Formula	Method	Remark	Result
amorphous Cd48Ge38Ti14 oxide	ML-r²SCAN	a learned potential made the glass	estimated band gap (tail states included) 2.92 eV
amorphous Ge28Si21Te51	ML-HSE	a learned potential made the glass	estimated Eg (without band tails) 1.45 eV
amorphous As12Ga20Ge17Se28Te23	ML-r2SCAN+D3	a learned potential made the glass	estimated Eg (without band tails) 1.39 eV
amorphous As57Ga7Se27Te9	ML-r2SCAN+D3	a learned potential made the glass	estimated Eg (without band tails) 1.35 eV